Formula	Symmetry	Method	C11 [GPa]
Ce2MnCoO6	P21/c, #14	ML-r2SCAN+U	258
CaCu4B	P6/mmm, #191	ML-r2SCAN meta-GGA	180
Gd2Ir2Mn	Cmmm	ML-r2SCAN meta-GGA	170
RbNbO3	Cc, #9	ML-r2SCAN meta-GGA	131